Crystal, Space group, System, Functional, Remark, Result
La39.68Mg0.4O59.92 glass, -, -, ML-r2SCAN with HSE06's shift, a learned potential made the glass; this method failed a lab check, estimated E_Tauc 4.83 eV
Ga2MgO4, "Imma, no. 74", magnesium-site aluminum (AlMg), ML-r2SCAN with HSE06 band edges, further charges may be stable, E(+/0) - E_VBM 4.52 eV
AgYTe2O8 (102), "I-4, no. 82", from the bulk band edges, ML-r2SCAN meta-GGA, -, VBM depth below vacuum 6.51 eV
NH4LiSeO4, "Pna2_1, no. 33", -, ML-r2SCANh, -, electronic contribution to the dielectric constant 2.39
Gd4C2Br3, "Pnma, no. 62", -, ML-r2SCAN meta-GGA, -, E_f -1.30 eV atom⁻¹
Fe3ZnBaO7, "C2, no. 5", -, ML-r2SCAN meta-GGA, -, low-frequency dielectric constant 15.7
Ir2O2S, "C2/m, no. 12", "neutral oxygen vacancy (VO), O-rich", ML-r2SCAN meta-GGA, -, formation energy E_f 3.05 eV
Ir4MoNb, "P-6m2, no. 187", -, ML-r2SCAN+rVV10, -, shear modulus of elasticity 175 GPa
face-centered cubic Zn (111), -, -, ML-r2SCAN meta-GGA, -, work function φ 4.23 eV
"interface of Al0.6875In0.3125As with cadmium sulfide, coherently strained to (001)-oriented AlAs0.4375P0.5625", -, -, ML-HSE06 + spin-orbit coupling, this method failed a lab check, barrier height for holes going from the first layer to the second layer 1.23 eV
Sc2In4S9, P21, Ru on Sc's site, ML-r2SCAN with HSE06 band edges, further charges may be stable, E(0/−) - E_VBM 1.73 eV
Si21.5Ta7.8Y3.3O67.4 glass, -, -, ML-r2SCAN meta-GGA, a learned potential made the glass, estimated electronic band gap taking tail states into account 4.06 eV